Estimates for ideal, clean interfaces

Immm K2PtS2(001) on I41/amd YVO4(100) / ML-predicted r²SCAN+rVV10 / work of separation 0.3 J/m²
orthorhombic SiSe2(110)/tetragonal ZnGa2Te4(100) junction / ML-predicted r²SCAN+rVV10 / work of separation 0.2 J/m²